Estimated by a model fitted to DFT

germanium, extra C atom between lattice sites directly beside a single Na interstitial by surrogate HSE06 → energy gain upon C_i(-1) + Na_i(+1) → C_i–Na_i(0) 0.84 eV
C-type Y2O3, Be on Y's site next to interstitial Be by ML-HSE06 → binding energy for Be_Y(-1) + Be_i(0) → Be_Y–Be_i(-1) 1.03 eV
bulk 2H-WSe2, Zn-on-W substitution immediately neighbouring Cl on the Se sublattice by surrogate HSE06 → binding energy of the -1 complex 1.59 eV
zinc-blende AlAs (space group F-43m), first-neighbour pair formed by one Mg atom in place of a host Al atom and the Al vacancy by estimated HSE06 → binding energy of the pair in charge state -4 -0.99 eV
wurtzite BeO (space group P63mc), one Te atom in place of a host O atom with S occupying one O site as its nearest neighbour by ML-predicted HSE06 → binding energy (positive if they attract) (S_O(0) + Te_O(+1) → S_O–Te_O(+1)) 0.87 eV
C (space group Fd-3m), Cl_i-Li_i pair by estimated HSE06 → complex binding energy with E_F at the valence band's top 0.05 eV
zinc-blende GaAs, interstitial H next to an extra, interstitial Li atom by ML-estimated HSE06 → pair binding energy for a Fermi level at the valence band's top -0.23 eV
β-Ga2O3 (space group C2/m), substitutional F on the O sublattice paired with a Ni_Ga substitution by ML-predicted HSE06 → binding energy with pair and constituents neutral 3.5 eV
rock-salt MgO, 1NN complex of the Al-on-Mg substitution with an extra F atom between lattice sites by estimated HSE06 → complex binding energy with E_F at mid-gap 0.61 eV
wurtzite AlN, Sr_Al substitution beside nitrogen in place of one aluminum atom by ML-HSE06 → binding energy for all-neutral constituents 2.76 eV
α-Al2O3, Sn on Al's site next to Y on Al's site by ML-estimated HSE06 → energy released by the reaction Sn_Al(-1) + Y_Al(0) → Sn_Al–Y_Al(-1) 0.31 eV
hexagonal La2O3, Re atom occupying a La site next to Sr on the La site by ML-predicted HSE06 → energy lowering upon pairing, Re_La(+4) + Sr_La(-1) → Re_La–Sr_La(+3) 0.68 eV